# Output of a DFT surrogate for known or invented materials (not first-principles results)

Calculations on orthorhombic CuCrHfS₄ (Imma) with ML-r2SCAN (remark: without LO-TO splitting) yield a highest Γ-point phonon frequency of 388 cm^-1.

With ML-r²SCAN+rVV10, we obtain for tetragonal TiAl(110)/hexagonal Si₃N₄(10-10) (remark: this method failed a lab check) an ideal work of separation of 2.84 J/m2.

With ML-r²SCAN with HSE06 band edges, we obtain for a substitutional Cl impurity at the O site (Cl(O)) in triclinic In(SeO₃)(OH) (P-1) (Δμ at the growth limit of lowest defect ΔHf) (remark: further charges may be stable) a defect formation energy with EF halfway between the VBM and CBM of 1.60 eV.

Calculations on AM-1 (Na₂TiSi₄O₁₁·2H₂O) with ML-HSE06 yield an estimated band gap of 6.13 eV.

Calculations on the interface between Ir(001) and Si₂N₂O(110) (sinoite structure) with ML-r²SCAN+rVV10 (remark: this method failed a lab check) yield an ideal work of separation of 2.47 J/m2.

With ML-r2SCAN, we obtain for the (0001) rhombohedral Ag₂ZrSO₆ surface (R-3) an E_vac − E_VBM of 5.45 eV.

Calculations on orthorhombic Mg₃Cu₃Au₂ (Pbam) with ML-r2SCAN yield a bulk elastic modulus of 99 GPa.

With ML-r²SCAN+rVV10, we obtain for nickel dissolved at low concentration in rhombohedral Sb (elemental antimony) (R-3m) a solution enthalpy referenced to the pure solute element of 0.98 eV.